Q: What does ML-DFT-r2SCAN give for the (110) surface of NbIr2 (P-4m2)?
A: The r2SCAN-calculated adsorption energy E_ads for CH3 is -0.01 eV.